Estimates for ideal, clean interfaces

| Formula | Theory | Remark | Result |
|---|---|---|---|
| Fm-3m ZrN(100) on F-43m ScAuSn(100) | ML-estimated r2SCAN+rVV10 | this method failed a lab check: work of separation | separation work 1.63 J m⁻² |
| SrNb4O6(001) deposited on PdP2O6(010) | ML-estimated r2SCAN+rVV10 | this method failed a lab check: work of separation | separation work 1.79 J m⁻² |
| Cmcm YSi(001) on Pnnm CrB4(100) | ML-estimated r2SCAN+rVV10 | - | separation work 3.94 J m⁻² |
| Pb(111) deposited on Ru(10-10) | ML-estimated r2SCAN+rVV10 | - | separation work 2.86 J m⁻² |
| I41/amd MoB(001) on Pmmn Cu3Sn(001) | ML-estimated r2SCAN+rVV10 | - | separation work 2.63 J m⁻² |
| Ba(110) in contact with tugarinovite-structured WO2(100) | ML-estimated r2SCAN+rVV10 | this method has passed no lab check, and failed one on pairs that react | ideal work of separation (W_sep) 1.63 J m⁻² |
| Ta(110) deposited on Bi2MgO6(100) | ML-estimated r2SCAN+rVV10 | this method failed a lab check: work of separation | separation work 6.33 J m⁻² |
| Pm-3n Mo3Si(100) on R-3m BaSiF6(10-10) | ML-estimated r2SCAN+rVV10 | this method failed a lab check: work of separation | separation work 0.46 J m⁻² |